(10-10)-oriented Hg2ScS3 surface (P-3m1)
functional: ML-r²SCAN+rVV10
surface energy γ: 0.4 J/m^2